These calculated values have been blurred a little, so none is exact.

Here the binding energy (positive if they attract) (F_O(+1) + N_O(+1) → F_O–N_O(+2)) for the F_O-N_O complex in polar orthorhombic hafnium oxide (Pca21) is given by approximate r²SCAN as -0.2 eV.
As for Al on Si's site next to interstitial Fe in diamond cubic Si (Fd-3m), the binding energy (positive if they attract) (Fermi level at mid-gap) with approximate HSE06 comes out at 0.5 eV.
The short answer is that the approximate HSE06 binding energy (positive if they attract) (Fermi level at the host's own trapped hole's level) for the F_O-Hf_La complex in hexagonal lanthanum oxide (P-3m1) is about 0.2 eV.
Entry for N on O's site next to Sc on Mg's site in MgO (Fm-3m): approximate HSE06 binding energy (positive if they attract) (Fermi level at mid-gap) = 1.24 eV.
Result for the Mg_Zn-Sn_Ga complex in monoclinic InGaZnO4 (IGZO) (P2/m, atomically ordered alloy), approximate r²SCAN level, binding energy (positive if they attract) (Mg_Zn(0) + Sn_Ga(+1) → Mg_Zn–Sn_Ga(+1)): 0.19 eV.
Applied to interstitial H next to interstitial H in diamond cubic Si (Fd-3m), approximate HSE06 gives the binding energy (positive if they attract) (Fermi level at the valence band's top) as about 0.1 eV.
With exchange and correlation described by approximate r²SCAN, the binding energy (positive if they attract) (Si_Sb(-1) + Si_Sb(-1) → Si_Sb–Si_Sb(-2)) for the Si_Sb-Si_Sb complex in gallium antimonide-I is about -0.41 eV.
The table lists the approximate HSE06 binding energy (positive if they attract) (C_O(-1) + Zr_Si(0) → C_O–Zr_Si(-1)) for the C_O-Zr_Si complex in alpha-quartz silica (P3221) (remark: C_O–Zr_Si(-1) has rearranged away from the named sites) as about 0.31 eV.
The binding energy (positive if they attract) (O_P(+1) + v_In(-3) → O_P–v_In(-2)) for the O_P-V_In complex in cubic indium phosphide (F-43m) (remark: O_P–v_In can rearrange into a lower defect; v_In can rearrange into a lower defect), according to approximate HSE06, is 1.97 eV.
Using approximate PBE0, we find that the binding energy (positive if they attract) (Mg_Al(-1) + N_O(0) → Mg_Al–N_O(-1)) for Mg on Al's site next to N on O's site in rhombohedral LaAlO3 (R-3c) is -0.4 eV.
Estimated binding energy (positive if they attract) (S_O(+4) + F_i(-1) → S_O–F_i(+3)) for the S_O-F_i complex in monoclinic hafnium oxide (P21/c) (remark: S_O–F_i(+3) can rearrange into a lower defect; S_O–F_i can rearrange into a lower defect; the host may rearrange around S_O–F_i(+3); F_i can rearrange into a lower defect) (approximate PBE0): about 2.5 eV.
In the case of Cl on O's site next to F on O's site in beta-Ga2O3 (C2/m), the binding energy (positive if they attract) (Cl_O(+1) + F_O(+1) → Cl_O–F_O(+2)) from approximate r²SCAN is about -0.1 eV.
We consider the V_O-H_i complex in C-type yttrium oxide, for which the approximate HSE06 binding energy (positive if they attract) (v_O(-1) + H_i(-1) → v_O–H_i(-2)) is about -0.23 eV.
Density functional theory with approximate HSE06 puts the binding energy (positive if they attract) (Mg_C(-2) + v_C(-1) → Mg_C–v_C(-3)) for the Mg_C-V_C complex in cubic C (carbon) (Fd-3m) (remark: Mg_C–v_C(-3) may not be converged) at 6.7 eV.
